# ML estimates for possibly hypothetical materials (not first-principles results)

compound  symmetry  case  functional  remark  result
CuZn (110)/α-cristobalite-structured SiO2 (101)  -  -  ML-r²SCAN+rVV10 with HSE06 band edges  -  electron barrier 4.0 eV
amorphous W-P-B-Si (19 at.% P, 13 at.% B and 6 at.% Si, balance W)  -  -  ML-DFT (r2SCAN)  a learned potential made the glass  formation energy 0.1 eV/atom
amorphous Te-Ge-S-Si (26 at.% Ge, 12 at.% S and 5 at.% Si, balance Te)  -  -  an ML model of a learned potential  -  density 4.8 g/cm³
orthorhombic Sr3Pt2Si2 (010) surface  No. 71  -  ML-RPBE  -  adsorption energy of H by RPBE -0.3 eV
VRh on Ge(001)  -  -  ML-DFT (r2SCAN)  -  interface energy 0.3 J/m²
a-Sn0.6Zr0.4O2 in contact with GaN  -  -  ML-r²SCAN with hybrid band edges  a learned potential made the glass; this method failed a lab check  electron barrier -0.3 eV
PdCoO2 on BAs (110)  -  -  ML-DFT (r2SCAN)  -  interface energy -1.4 J/m²
triclinic TaFeNiAl (010) surface  No. 1  -  ML-DFT (r2SCAN)  -  adsorption energy of F by r2SCAN -1.9 eV
In0.75Al0.1875Ga0.0625As/InP on GaSb(001)  -  -  ML-HSE06 with spin–orbit coupling  this method failed a lab check  hole barrier from the first layer into the second 0.2 eV
CuGaTe2 (110)/MgCl2 (0001) heterointerface  -  -  ML-r²SCAN+rVV10 with HSE06 band edges  -  valence offset (film less substrate) 3.9 eV
monoclinic ordered MgSiAs1.5P0.5  No. 5  Cr_Si  ML-hybrid DFT (HSE06)  further charges may be stable  transition level above valence band (0/-1) 1.0 eV
NiSi2 (111)–ML arsenene interface  -  -  ML-r²SCAN+rVV10  -  unrelaxed work of separation 0.7 J/m²